Q: What does an ML model of a dielectric-dependent hybrid with spin–orbit coupling give for the β-(AlxGa1−x)2O3 (x = 0.375)/β-Al1.25In0.25Ga0.5O3 interface, coherently strained to (001)-oriented β-Al0.25Ga1.75O3 (remark: this method failed a lab check)?
A: The band offset CBM(β-Al1.25In0.25Ga0.5O3) − CBM(β-Al0.75Ga1.25O3) is 0.01 eV.

Task: estimate the ML-r2SCAN meta-GGA result for Cs4Pu3NpO14 [P-1] (temperature: 300 K).
Answer: lattice thermal conductivity κ_pure of isotopically pure material 1.46 W m⁻¹ K⁻¹

Q: What does ML-r2SCAN meta-GGA give for Sr2Pb(OH)8 [P21/c] (temperature: 300 K)?
A: The lattice thermal conductivity κ_pure of isotopically pure material is 1.92 W m⁻¹ K⁻¹.

Q: What does ML-r2SCAN+rVV10 give for Sr4GeP4 [P42/nmc]?
A: The electron band mass is 0.55 m₀.

Task: estimate the ML-r2SCAN meta-GGA result for Y2Mg3ScIn3S12 [P-1] (temperature: 300 K).
Answer: lattice thermal conductivity κ_pure of isotopically pure material 2.36 W m⁻¹ K⁻¹

Q: What does ML-PBEsol+U give for EuIr4Y2Ge4 [P1] (remark: without LO-TO splitting)?
A: The top zone-centre optical mode is 280 cm-1.

Q: What does ML-r2SCAN+rVV10 with HSE06 band edges give for the Ba3Nb2O8(0001)/aluminum antimonide (110) interface?
A: The band offset VBM(Ba3Nb2O8) − VBM(AlSb) is -1.58 eV.

Task: estimate the ML-r2SCAN+rVV10 with HSE06 band edges result for monolayer PtS2 on ZrSiS (remark: this method failed a lab check).
Answer: n-type barrier height 0.72 eV